Q: What does ML-r²SCAN+rVV10 give for the (010) surface of SmInS3 (Pmc21) (remark: 4f levels left out)?
A: The ionization potential is 6.6 eV.

Q: What does ML-r²SCAN with HSE06's shift give for amorphous hafnium zinc oxide (Hf₀.₈₈Zn₀.₁₂O₁.₈₈) (remark: a learned potential made the glass; this method failed a lab check)?
A: The estimated Tauc gap energy ET is 5.3 eV.

Task: estimate the ML-r²SCAN+rVV10 result for the (001) surface plane of BiCaIr₃S₁₁Zn₄ (#8) (from the bulk band edges).
Answer: ionization potential 4.1 eV

Task: estimate the ML-r²SCAN with HSE06's shift result for amorphous aluminum hafnium oxide (Hf/(Al+Hf) = 0.3) (remark: a learned potential made the glass; this method failed a lab check).
Answer: estimated Tauc gap energy ET 5.9 eV

Task: estimate the ML-r²SCAN+rVV10 with HSE06 band edges result for a scandium atom occupying an indium lattice site in As₄HgIn₄Se (#160) (remark: further charges may be stable).
Answer: E(0/−) - E_VBM 0.8 eV

Q: What does ML-r²SCAN give for the Pb₃Au–a-SiO₂ interface (remark: a learned potential made the glass; this method failed a lab check)?
A: The effective work function is 3.9 eV.

Q: What does ML-r²SCAN give for the (112) surface plane of Na₂O₅Si₂ (#120) (from the bulk band edges)?
A: The ionization potential is 6.5 eV.

Task: estimate the ML-r²SCAN with HSE06 band edges result for Ti vacancy in Cd2CaTi3O9 (Pm) (in the growth that favours it most) (remark: further charges may be stable).
Answer: defect formation energy E^f for a mid-gap Fermi level 2.8 eV

Task: estimate the ML-HSE result for the (101) surface plane of rutile-type CoF₂ (from the bulk band edges).
Answer: ionization potential 7.7 eV

Q: What does an ML model of a learned potential give for amorphous SiTaON (28.3 at.% Si, 8 at.% Ta, 38.2 at.% O and 25.5 at.% N)?
A: The mass density (ρ) is 3.9 g/cm^3.

Task: estimate the ML-HSE result for NbNd₃Te₇ (#63) (remark: 4f levels left out).
Answer: estimated Eg 0.0 eV

Task: estimate the ML-PBE0 result for Tl3TaO4 (P63mc).
Answer: electronic part of the relative permittivity (εel) 4.1

Q: What does ML-r²SCAN+rVV10 on a learned potential's paths give for S migration by the interstitial mechanism in WS2 (R3m) (path: the easiest)?
A: The diffusion barrier is 0.1 eV.

Task: estimate the ML-HSE result for AlGa2B18As3PS3 (Pmm2).
Answer: estimated Eg 0.4 eV

Task: estimate the ML-r²SCAN+rVV10 result for monolayer PdS2 on IrO2(110).
Answer: Wad (unrelaxed) 0.8 J/m^2

Q: What does ML-HSE06 + spin-orbit coupling give for the junction between In₀.₄₃₇₅Ga₀.₅₆₂₅As₀.₉₃₇₅Sb₀.₀₆₂₅ and In₀.₂₅Al₀.₅Ga₀.₂₅As₀.₀₆₂₅P₀.₉₃₇₅, pseudomorphic on AlSb(001) (remark: this method failed a lab check)?
A: The conduction band discontinuity ΔEc (positive if higher in In₀.₂₅Al₀.₅Ga₀.₂₅As₀.₀₆₂₅P₀.₉₃₇₅) is 0.6 eV.

Task: estimate the ML-HSE06 + spin-orbit coupling result for the junction between GaAs₀.₆₈₇₅Sb₀.₃₁₂₅ and In₀.₆₈₇₅Al₀.₂₅Ga₀.₀₆₂₅As₀.₉₃₇₅P₀.₀₆₂₅, pseudomorphic on GaP₀.₄₃₇₅Sb₀.₅₆₂₅(001) (remark: this method failed a lab check).
Answer: valence band discontinuity ΔEv (positive if higher in GaAs₀.₆₈₇₅Sb₀.₃₁₂₅) 0.4 eV

Q: What does ML-r²SCAN give for As₂BaBiCuTi₃ (#63)?
A: The shear modulus G is 38 GPa.

Q: What does ML-GGA-PBEsol give for MgPt₂Si₂Y (#164)?
A: The estimated Eg is 0.0 eV.

Task: estimate the ML-r²SCAN result for BaAuIrSn2 (I4mm).
Answer: formation energy per atom -0.6 eV/atom

Q: What does ML-r²SCAN+rVV10 with HSE06 band edges give for tetragonal TiAl(110) on a cubic AlAs(110) substrate (remark: this method failed a lab check)?
A: The Schottky barrier Φn is 0.8 eV.

Q: What does ML-r²SCAN give for HgBeO2 (Pna21)?
A: The ε(0) is 17.

Q: What does ML-r²SCAN give for AuBa₄Pd (#123) (remark: without LO-TO splitting)?
A: The highest-frequency Γ mode without LO–TO splitting is 105 cm-1.

Q: What does ML-r²SCAN+rVV10 give for amorphous Se-Ca-Ag (33 at.% Ca and 5 at.% Ag, balance Se) (remark: a learned potential made the glass)?
A: The mass density (ρ) is 4.3 g/cm^3.